Estimated by a model fitted to DFT

monoclinic ordered Hf₀.₅Zr₀.₅O₂ [Pc, monoclinic], complex formed by a tantalum substitutional on hafnium and a scandium substitutional on zirconium, ordered mixed crystal
functional: estimated DFT-HSE06
binding energy ((Sc_Zr–Ta_Hf)⁺¹ from Sc_Zr⁰ + Ta_Hf⁺¹, energy released on pairing): 0.09 eV